formula; symmetry; theory; ionization energy [eV]
CaSn2Cl6(-121) surface; P-1, #2; ML-r2SCAN+rVV10; 6.82